Values estimated by a neural network for known or invented materials (not simulated directly)

TiHfOxNy glass (Ti:Hf = 66:34, O:N = 58:42) / ML-r2SCAN with HSE06's shift (remark: a learned potential made the glass; this method failed a lab check) / estimated Tauc gap 3.05 eV
Bi0.84P0.08Si0.08O1.62 glass / ML-r2SCAN with HSE06's shift (remark: a learned potential made the glass; this method failed a lab check) / estimated Tauc gap 3.33 eV